Estimated by a model fitted to DFT

Calculations on orthorhombic cobalt monoboride (110) on an orthorhombic tin monosulfide (100) substrate with ML-estimated r2SCAN+rVV10 (remark: this method failed a lab check: work of separation) yield a work of separation W_sep of 1.35 J/m^2.

Calculations on Fm-3m Al(100) on R-3m Sr3V2O8(0001) with ML-estimated r2SCAN+rVV10 (remark: this method failed a lab check: work of separation) yield a work of separation W_sep of 0.64 J/m^2.

Calculations on an aluminum(001)/rock salt-type zirconium nitride (110) stack with ML-estimated r2SCAN+rVV10 (remark: this method has passed no lab check, and failed one on pairs that react) yield a work of separation W_sep of 2.98 J/m^2.

With ML-estimated r2SCAN+rVV10, we obtain for Fd-3m C(111) on Fm-3m SrS(100) a work of separation W_sep of 0.97 J/m^2.